{"formula": "monoclinic HgZn₂Se₃", "sg": "Cc", "case": "(101) face, from the bulk band edges", "xc": "ML-HSE", "ionization potential [eV]": 6.09}
{"formula": "PtGa₂–6H-SiC(0001) interface", "xc": "ML-r²SCAN with HSE06 band edges", "remark": "this method failed a lab check", "electron barrier [eV]": 1.38}
{"formula": "hexagonal Y₅InB₄", "sg": "P6₃/mmc", "case": "(213̄0) face", "xc": "ML-r²SCAN", "work function [eV]": 2.85}
{"formula": "orthorhombic Ca₇Cr₉In₃Ru₃N₅", "sg": "Cmm2", "case": "(010) face", "xc": "ML-GGA-PBEsol", "work function [eV]": 2.79}
{"formula": "SrPd₅(101̄0) on MgI₂(0001)", "xc": "ML-r²SCAN+rVV10", "remark": "this method failed a lab check", "work of separation [J/m²]": 0.59}
{"formula": "Ni(100) contact to ZrS₃ monolayer", "xc": "ML-r²SCAN+rVV10 with HSE06 band edges", "remark": "this method failed a lab check", "electron barrier [eV]": 0.21}
{"formula": "orthorhombic PtGe₂ (platinum digermanide)", "sg": "Pnnm", "case": "(101) face", "xc": "ML-r²SCAN+rVV10", "surface energy [J/m²]": 1.19}
{"formula": "cubic Ca₂MgSnPo", "sg": "F4̄3m", "xc": "ML-HSE", "electronic permittivity": 11.6}
{"formula": "orthorhombic ordered BaTe₀.₂S₀.₈", "sg": "Immm", "case": "(101) face, from the bulk band edges", "xc": "ML-HSE", "ionization potential [eV]": 4.68}
{"formula": "rhombohedral Cs₂SnSe₃", "sg": "R3̄m", "xc": "ML-r²SCAN+rVV10", "hole mass [m_e]": 1.91}
{"formula": "tetragonal Ca₂SiO₄ (dicalcium silicate)", "sg": "I4/mmm", "case": "Si-site Ga, Δμ at the growth limit of lowest defect ΔH_f", "xc": "ML-r²SCAN with HSE06 band edges", "remark": "further charges may be stable", "formation energy with Fermi level in mid gap [eV]": -1.62}
{"formula": "triclinic C₁₄H₁₇FO₄", "sg": "P1̄", "xc": "ML-HSE", "estimated band gap [eV]": 4.48}
{"formula": "monolayer WSi2N4 on Hf(10-10)", "xc": "ML-r²SCAN+rVV10", "unrelaxed work of separation [J/m²]": 0.65}
{"formula": "Na3WO3F3", "sg": "R3", "xc": "ML-r²SCAN", "remark": "without LO-TO splitting", "highest zone-center phonon frequency [cm⁻¹]": 903}
{"formula": "ScNiSi on Si(111)", "xc": "ML-r²SCAN with HSE06 band edges", "remark": "this method failed a lab check", "electron barrier [eV]": 0.28}
{"formula": "orthorhombic Sr₂GdMg₂GaO₇", "sg": "Ima2", "xc": "ML-r²SCAN and HSE06", "static dielectric constant": 15.2}
{"formula": "NaBr(110) on MgGeAs₂(100)", "xc": "ML-r²SCAN+rVV10", "remark": "this method failed a lab check", "work of separation [J/m²]": 0.48}
{"formula": "Hf22SnW7N44", "sg": "P21/c", "xc": "ML-r²SCAN", "static dielectric constant": 36.0}
{"formula": "triclinic MgVIn₂O₄", "sg": "P1̄", "xc": "ML-r²SCAN", "formation energy [eV per atom]": -2.11}
{"formula": "ScFe4P12", "sg": "Amm2", "xc": "ML-r²SCAN", "plasma frequency [eV]": 1.40}
{"formula": "tetragonal InSn₂Bi", "sg": "I4/mmm", "case": "(116) face", "xc": "ML-r²SCAN+rVV10", "surface energy [J/m²]": 0.50}
{"formula": "tetragonal DyW₂Bi₂", "sg": "I4/m", "xc": "ML-r²SCAN", "bulk modulus [GPa]": 59}
{"formula": "TlNdS2", "sg": "R-3m", "xc": "ML-optB86b-vdW", "remark": "4f levels left out", "estimated band gap [eV]": 1.52}
{"formula": "orthorhombic Li₂Si₃O₇ (lithium trisilicate)", "sg": "Cmc2₁", "xc": "ML-r²SCAN", "estimated band gap [eV]": 6.04}
{"formula": "amorphous Ge38Si26As10Te26", "xc": "ML-r²SCAN with HSE06's shift", "remark": "a learned potential made the glass; this method failed a lab check", "estimated Tauc gap [eV]": 0.58}
{"formula": "Ca(001) on Nb2O5(100) (B-type pentoxide structure)", "xc": "ML-r²SCAN+rVV10", "remark": "this method failed a lab check", "work of separation [J/m²]": 2.77}
{"formula": "melt-quenched amorphous Si₀.₀₉As₀.₂₆Sb₀.₁₆Te₀.₄₉", "xc": "ML-r²SCAN+D3", "remark": "a learned potential made the glass", "formation energy [eV/atom]": 0.06}
{"formula": "MgGa3SnP5", "sg": "P1", "case": "Se on P's site", "xc": "ML-HSE", "remark": "further charges may be stable", "transition level above valence band (+1/0) [eV]": 1.95}
{"formula": "hexagonal V₂SnN", "sg": "P6₃/mmc", "xc": "ML-GGA-PBEsol", "shear modulus [GPa]": 72}
{"formula": "Cs6Te2Se", "sg": "Immm", "case": "(010) surface", "xc": "ML-r²SCAN+rVV10", "surface energy [J/m²]": 0.22}
{"formula": "β-In₀.₅Al₁.₅O₃/β-Ga₁.₂₅Al₀.₇₅O₃ interface, coherently strained to (001)-oriented β-Al₁.₅In₀.₅O₃", "xc": "an ML model of a dielectric-dependent hybrid with spin–orbit coupling", "remark": "this method failed a lab check", "hole barrier from the first layer into the second [eV]": -0.23}
{"formula": "Ga₀.₅₆₂₅Al₀.₄₃₇₅As/ZnTe₀.₅S₀.₅ interface, coherently strained to (001)-oriented Al₀.₆₈₇₅Ga₀.₃₁₂₅As", "xc": "ML-HSE06 with spin–orbit coupling", "remark": "this method failed a lab check", "hole barrier from the first layer into the second [eV]": 0.19}